Estimates for ideal, clean interfaces

{"compound": "cubic Ca(110)/hexagonal ZrNi3(10-10) stack", "method": "estimated r2SCAN+rVV10", "work per unit area to separate the interface into two free surfaces [J m⁻²]": 2.6}
{"compound": "hexagonal FeSn(10-10)/hexagonal TaS2(0001) stack", "method": "estimated r2SCAN+rVV10", "work per unit area to separate the interface into two free surfaces [J m⁻²]": 1.1}
{"compound": "fcc Rh(110)/cubic Mo3Ge(100) stack", "method": "estimated r2SCAN+rVV10", "work per unit area to separate the interface into two free surfaces [J m⁻²]": 5.6}
{"compound": "fluorite-type PtIn2(110)/stannite Cu2CdGeTe4(001) stack", "method": "estimated r2SCAN+rVV10", "remark": "this method failed a lab check: work of separation", "work per unit area to separate the interface into two free surfaces [J m⁻²]": 1}
{"compound": "Ce(001) on B-ended NbB2(0001) (aluminium diboride structure)", "method": "estimated r2SCAN+rVV10", "remark": "this method has passed no lab check, and failed one on pairs that react", "reversible work per unit area to separate the interface into two free surfaces [J m⁻²]": 4.5}
{"compound": "R-3 Y6WO12(10-11) on I-42m Cu2ZnGeS4(110)", "method": "estimated r2SCAN+rVV10", "work per unit area to separate the interface into two free surfaces [J m⁻²]": 1.2}
{"compound": "rock-salt NaH(100)/tetragonal Ba2OTe(001) stack", "method": "estimated r2SCAN+rVV10", "work per unit area to separate the interface into two free surfaces [J m⁻²]": 0.3}
{"compound": "orthorhombic VB(001)/tetragonal BaNb4O6(100) stack", "method": "estimated r2SCAN+rVV10", "work per unit area to separate the interface into two free surfaces [J m⁻²]": 3.7}
{"compound": "hcp Tl(0001)/orthorhombic K2PtS2(001) stack", "method": "estimated r2SCAN+rVV10", "remark": "this method failed a lab check: work of separation", "work per unit area to separate the interface into two free surfaces [J m⁻²]": 0.4}
{"compound": "orthorhombic Pt3Ge2(101)/monoclinic LuNbO4(010) stack", "method": "estimated r2SCAN+rVV10", "remark": "this method failed a lab check: work of separation", "work per unit area to separate the interface into two free surfaces [J m⁻²]": 0.5}
{"compound": "trirutile Bi2MgO6(100)/hexagonal BaNiO3(11-20) stack", "method": "estimated r2SCAN+rVV10", "work per unit area to separate the interface into two free surfaces [J m⁻²]": 1.4}
{"compound": "rhombohedral ScAlCO(01-12)/orthorhombic SrCaSn(100) stack", "method": "estimated r2SCAN+rVV10", "work per unit area to separate the interface into two free surfaces [J m⁻²]": 0.8}